Formula; Space group; Functional; Result
silver rhodium sulfide (AgRhS2); No. 31; ML-r²SCAN; elastic constant (C11) 159 GPa
yttrium nickel vanadium oxide (Y2NiVO6); No. 2; ML-r²SCAN; magnon bandwidth 72 meV
RhRuF6; R-3; ML-r²SCAN; predicted gap slope with log volume 0.17 eV
Hf2Mn3Ru intermetallic; No. 166; ML-r²SCAN; cohesive energy 5.13 eV/atom
MgB9N; No. 166; ML-r²SCAN; electron mass (along c) 0.49 m_e
Y18Ge2Bi6Se; P2; ML-r²SCAN+rVV10; longitudinal sound speed 4.05 km/s
MgBr2·6H2O; No. 12; ML-r²SCAN+rVV10; distance to the next conduction band 1.80 eV
thallium bismuth copper chloride (TlBiCuCl6); No. 5; ML-r²SCAN+U+rVV10; distance to the next conduction band of its spin 2.64 eV